Crystal & Space group & Case & Theory & Remark & Result \\
\hline
calcium nickel copper phosphide (Ca$_{2}$Ni$_{3}$CuP$_{4}$) & P$\bar{4}$m2, no. 115 & - & ML-r2SCAN & - & ΔE$_{f}$ -0.82 eV atom⁻¹ \\
Cu & Fm$\bar{3}$m, no. 225 & isolated Zn solute atom & ML-r2SCAN & - & solution energy relative to the elemental solute -0.26 eV \\
K$_{2}$NbBr$_{4}$F$_{2}$ & C2/m, no. 12 & - & ML-r²SCAN+rVV10 & - & effective mass of holes 23.5 mₑ \\
Sm3YW4O12 & Pnma & - & ML-r2SCAN & - & ΔE$_{f}$ -2.78 eV atom⁻¹ \\
tetragonal AlGaAs$_{2}$ (001) [zincblende (100)] with a cubic GeTe (111) overlayer & - & - & ML-r²SCAN+rVV10 with HSE06 band edges & - & valence band discontinuity ΔE$_{v}$ (positive if higher in the film) 0.63 eV \\
non-crystalline S$_{0.4}$Si$_{0.3}$Ge$_{0.21}$Se$_{0.09}$ & - & - & ML-r²SCAN+D3 & a learned potential made the glass & energy of formation per atom -0.29 eV atom⁻¹ \\
zirconium gallium antimonide (Zr$_{5}$Ga$_{2}$Sb) & I4/mcm, no. 140 & - & ML-r2SCAN & - & ΔE$_{f}$ -0.66 eV atom⁻¹ \\
Hf$_{3}$Nb electrode on a-Al$_{2}$O$_{3}$, with 7 O/nm² at the interface & - & - & ML-r2SCAN & a learned potential made the glass; this method failed a lab check & effective work function (EWF) 3.48 eV \\
Hf$_{4}$SiC$_{2}$Sb (20$\bar{2}$1) surface & P$\bar{6}$m2, no. 187 & - & ML-r2SCAN & - & γ$_{surf}$ 1.70 J/m2 \\
Zn$_{3}$Pt$_{4}$ intermetallic & R$\bar{3}$, no. 148 & - & ML-r2SCAN & - & estimated E$_{gap}$ 0.00 eV \\
bismuth copper selenide (BiCuSe$_{2}$) & Pnma, no. 62 & Zr on the Cu site & ML-DD-RSH-CAM & further charges may be stable & donor level (+/0) above E$_{v}$ 1.16 eV \\
largely disordered AgSr on amorphous Al2O3 with 2 O/nm² between them & - & - & ML-r2SCAN & a learned potential made the glass; this method failed a lab check & effective work function (EWF) 3.22 eV \\
calcium hafnium tin oxide (Ca$_{2}$HfSnO$_{6}$) & R3, no. 146 & O vacancy & ML-DD-RSH-CAM & further charges may be stable & donor level (+/0) above E$_{v}$ 4.20 eV \\
titanium tantalum silicide (TiTaSi$_{4}$) & Amm2, no. 38 & neutral Ti vacancy, Ti-rich conditions & ML-r2SCAN & - & E$_{form}$ 3.56 eV \\
CsSb(PO$_{4}$)$_{2}$ & P$\bar{3}$, no. 147 & Ge on the Sb site & ML-r²SCAN with HSE06 band edges & further charges may be stable & acceptor level (0/-) above E$_{v}$ 1.98 eV \\
HoMoO4Cl & C2/m & - & ML-r2SCAN & - & electronic part of the relative permittivity (ε$_{el}$) 3.49 \\
orthorhombic MoO$_{3}$ (100) grown on orthorhombic GeS (100) & - & - & ML-r²SCAN+rVV10 & this method failed a lab check & interfacial work of separation 0.32 J/m2 \\
Sb$_{2}$(SeO$_{3}$)$_{3}$ & P2$_{1}$/c, no. 14 & - & ML-r2SCAN & - & electronic part of the relative permittivity (ε$_{el}$) 3.84 \\
Na$_{3}$HgBiPd$_{2}$F$_{12}$ & C2, no. 5 & - & ML-r2SCAN & - & static k value 9.1 \\
palladium oxide (PdO$_{2}$) & P2$_{1}$/c, no. 14 & (1 0 0) face, from the bulk band edges & ML-r2SCAN & - & VBM depth below vacuum 7.48 eV \\
strontium yttrium aluminum selenide (SrYAlSe$_{4}$) & P2$_{1}$/m, no. 11 & - & ML-r2SCAN & - & ε$_{∞}$ (r2SCAN) 5.79 \\
NaSc3S4 & P6_3/mmc, no. 194 & - & ML-vdW-DF3-opt2 & - & estimated E$_{gap}$ 0.00 eV \\
strontium chromium palladium selenide (Sr$_{2}$CrPd$_{5}$Se$_{4}$) & P$\bar{4}$3m, no. 215 & - & ML-r²SCAN, from the Fermi surface & - & mean plasma frequency 2.02 eV \\
FePd6Sb & P2/m & (001) surface & ML-r2SCAN & - & work function φ 4.66 eV \\